junction between InxGa1−xAs (x = 0.75) and Hg0.0625Zn0.125Cd0.8125Se on InP(001) by ML-HSE06 with spin–orbit coupling (remark: this method failed a lab check) → valence-band edge of In0.75Ga0.25As above that of Hg0.0625Zn0.125Cd0.8125Se 0.7 eV
Ba5In5BiMo8As6 in R-3m, No. 166 by ML-r²SCAN → estimated E_gap 0.0 eV